# Approximate values from a learned model for materials that may not exist

When the crystalline W3Ir–ZrO2 interface is calculated with ML-r2SCAN (remark: a learned potential made the glass), the unrelaxed W_sep is 3.26 J/m2. We ran ML-r2SCAN on Ag5VSe4F2 (Amm2, orthorhombic) and found that its static εr is 18.8. When the (10-14) surface of LaZnPO (R-3m) (from the bulk band edges) is calculated with ML-HSE06, the ionisation energy is 4.35 eV. We ran ML-r2SCAN+rVV10 with HSE06 band edges on the NiSi2(110)/ML GaTe junction (remark: this method failed a lab check) and found that its n-type Schottky barrier is 0.86 eV. When a (130) slab of CuGeCd3 (Cmcm, orthorhombic) is calculated with ML-r2SCAN, the WF is 4.17 eV. We ran ML-HSE06 on AcSbSe2S2 (Cmc21, orthorhombic) and found that its estimated energy band gap is 1.61 eV. When migration of the Cr vacancy in PrCrO3 (praseodymium chromite) (Pnma, orthorhombic) (ion charge: 2, path: the easiest) is calculated with ML-HSE06 on a learned potential's paths, the migration barrier Em is 3.38 eV. When a (101) slab of Fe3PtN (P4/mmm, tetragonal) is calculated with ML-r2SCAN, the WF is 4.54 eV.